Crystal; Space group; System; Method; Remark; Result
Ag8Mg16Ga7SbS32 (102) surface; I-42m; -; ML-r2SCAN; -; surface energy σ 0.6 J/m^2
Nb2GaN; C2/c; -; ML-r2SCAN; -; estimated E_g 0.0 eV
Cs2BeSiTe4 (130) surface; C2; -; ML-r2SCAN+rVV10; -; surface energy σ 0.2 J/m^2
FeGe in contact with AlGaN2(10-10); -; -; ML-r2SCAN with HSE06 band edges; this method failed a lab check; n-type barrier height 1.7 eV
TiSnO4; Cmmm; interstitial K atom (K_i); an ML model of the study of a defect (r2SCAN, against HSE06's band edges); further charges may be stable; energy of formation of the defect with the Fermi energy at the gap centre, in the growth limit that favours it 6.0 eV
Mg6RhPd5 (010) surface; Cmmm; -; ML-r2SCAN; -; surface energy σ 1.3 J/m^2
amorphous Ti73Ta14Zr13; -; -; ML-r2SCAN; a learned potential made the glass; ΔE_form 0.1 eV per atom
amorphous 52La2O3·37In2O3·11K2O; -; -; ML-r2SCAN; a learned potential made the glass; zero-frequency dielectric constant 20
InGa2Se4; P-42m; -; ML-HSE06; -; estimated E_g 0.0 eV
K2SnSb2; Ibam; -; ML-r2SCAN+rVV10; without LO-TO splitting; highest optical phonon frequency at Γ 195 cm^-1
HgGaPO; R3m; -; ML-r2SCANh; without LO-TO splitting; highest optical phonon frequency at Γ 561 cm^-1
monolayer ZrS2 on Sn(101); -; -; ML-r2SCAN+rVV10 with HSE06 band edges; this method failed a lab check; n-type barrier height 0.3 eV
C15H12BrNNi; P21; -; ML-r2SCAN+rVV10; -; average electron effective mass 8 mₑ
NaMnTl3Fe3Br12; P-1; -; ML-HSE06; -; optical dielectric constant 4.0
RbTlGa2F8; I-4; -; ML-r2SCAN+U; -; bulk modulus B 29 GPa
Li2Mn3AgCl9; Cm; -; ML-HSE06; -; estimated E_g 4.4 eV
Sr2Ca4Cd3O12F9; P-43n; -; ML-HSE06; -; estimated E_g 1.4 eV
Ga4N3As; P-43m; neutral N vacancy (V_N), N-rich; ML-r2SCAN+rVV10; -; formation enthalpy 2.7 eV
amorphous 51.3MgO·30.4ZrO2·13.6SiO2·4.7La2O3; -; -; ML-r2SCAN with HSE06's shift; "a learned potential made the glass; this method failed a lab check"; estimated optical band gap E_g from the Tauc plot 5.5 eV
amorphous Ge10S90; -; -; ML-r2SCAN; a learned potential made the glass; zero-frequency dielectric constant 4.9
chalcopyrite AgGaTe2; -; N substituting for Te (N_Te); ML-r2SCAN+rVV10 with HSE06 band edges; further charges may be stable; ε(0/−1) − E_v 0.0 eV
CuAlS2; I-42d; -; ML-r2SCAN; -; isotopically pure average lattice thermal conductivity at 300 K (r2SCAN, BTE) 7 W/mK
Zn in Rh at 600 K; -; -; ML-r2SCAN; -; GB segregation free energy -0.2 eV
Sr8Mg8Si7GeO32; R-3m; -; ML-HSE06; -; estimated E_g 6.0 eV
PdGa; P1; -; ML-r2SCAN; -; average linear thermal expansivity at T = 300 K 13 ppm/K
SiC(110) [F-43m]/hexagonal YSF(0001) interface; -; -; ML-r2SCAN+rVV10; this method failed a lab check; W_sep 1.3 J/m^2
cubic GaN(110)/tetragonal TaRu(111) interface; -; -; ML-r2SCAN+rVV10; this method failed a lab check; W_sep 3.6 J/m^2
Na(110)/SrF2(110); -; -; ML-r2SCAN+rVV10 with HSE06 band edges; -; n-type barrier height 1.8 eV
Hf6SnC; R-3; Hf migration by the vacancy mechanism, path: the easiest; ML-r2SCAN on a learned potential's paths; -; migration energy ΔE_m 1.4 eV
PtS; P42/mmc; Y substituting for Pt (Y_Pt); ML-HSE06; further charges may be stable; ε(0/−1) − E_v 1.6 eV
Pd(001) on Mg-ended KMgF3(001) (cubic perovskite structure); -; -; ML-r2SCAN+rVV10 with HSE06 band edges; -; n-type barrier height 5.1 eV
amorphous 83MgO·17TiO2; -; -; ML-r2SCAN+rVV10; a learned potential made the glass; Young's modulus (Y) 123 GPa